Values estimated by a neural network for real and hypothetical materials (not first-principles results).

## orthorhombic HfAuGa in Cmcm
ML-r²SCAN results
ε$_2$^inter(1 eV): 24.0

## W4CrSi3 in I4/mcm
ML-r²SCAN results
ε$_2$^inter(1 eV): 50.8

## monoclinic Ru$_2$GeSc in P2/c
ML-r²SCAN results
ε$_2$^inter(1 eV): 14.7

## tetragonal Ni$_{14}$LaSe in P4/mmm
ML-r²SCAN results
ε$_2$^inter(1 eV): 46.9

## orthorhombic Ca$_9$Ge$_{14}$As$_7$Pt$_{12}$ in Cmmm
ML-r²SCAN results
ε$_2$^inter(1 eV): 19.8

## Sc2CoAuPt4 in Amm2
ML-r²SCAN results
ε$_2$^inter(1 eV): 31.4

## Nb$_2$CP MAX phase
ML-r²SCAN results
ε$_2$^inter(1 eV): 33.1

## monoclinic PrYFe$_2$Ge$_4$Ru$_2$ in P2$_1$/m
ML-r²SCAN results
ε$_2$^inter(1 eV): 29.2